Predictions of a model fitted to DFT for real and hypothetical materials.

an ML model of a learned potential run on amorphous Al43Te26Ti20Ta11 oxide finished: specific mass = 4.33 g/cm^3
an ML model of a learned potential run on amorphous Si34S66 finished: specific mass = 1.79 g/cm^3